Machine-learning estimates, not calculations

[ML-r2SCAN] 4H-carborundum, vacancy-assisted diffusion of substitutional iron on silicon sites, q = +3: migration barrier = 5.08 eV